ML estimates for known or invented materials (not first-principles results):

With ML-r²SCAN, we obtain for LiSbS2 (C2/c) a hole effective mass of 0.250 m_e.
With ML-r²SCAN+rVV10, we obtain for SrAlCuSF5 (I-4) (remark: without LO-TO splitting) a highest phonon wavenumber at q = 0 (without LO–TO splitting) of 696 1/cm.
With ML-r²SCAN with HSE06 band edges, we obtain for arsenic-site selenium in Ta4Co5As5 (I-4) (remark: further charges may be stable) a (+1/0) donor level above the valence band of 1.85 eV.
With ML-r²SCAN+rVV10, we obtain for non-crystalline (TeO2)0.901(La2O3)0.099 (remark: a learned potential made the glass) a density (d) of 5.59 g/cm3.
Calculations on C migration by the vacancy mechanism in Ti4GeC3 (P21/m) (path: the easiest) with ML-r²SCAN on a learned potential's paths yield a diffusion barrier of 3.42 eV.
Calculations on the (111) surface of NbInSn2Bi3 (P1) with ML-r²SCAN+rVV10 yield a surface energy of 0.63 J/m².
Calculations on a-Ba89Si5B6 with ML-r²SCAN (remark: a learned potential made the glass; the modulus is about 15% above a fully relaxed glass's) yield an elastic modulus (E) of 16.0 GPa.
With ML-HSE06+SOC, we obtain for the InxAl1−xP (x = 0.0625)/In0.4375Al0.5Ga0.0625P heterojunction (substrate: GaAs(001)) (remark: this method failed a lab check) a valence band lineup (first layer measured from the second layer) of -0.10 eV.
With ML-r²SCAN+rVV10, we obtain for non-crystalline As44Se22S34 (remark: a learned potential made the glass) a density (d) of 3.70 g/cm3.
With ML-r²SCAN+rVV10, we obtain for an isolated W solute atom in Ge (R-3m) a dissolution energy from the elemental solute of 2.68 eV.
With ML-r²SCAN, we obtain for CuIn3P2S2 (Fmm2) a K0 of 67 GPa.
With ML-r²SCAN, we obtain for the (1 0 0) facet of TbMn4Ga8 (I4/mmm) a surface energy of 1.03 J/m².